Predictions of a model fitted to DFT for known or invented materials (not calculations)

Si2O3Cl2 (C2, monoclinic) by ML-HSE06 -> optical dielectric constant 2.25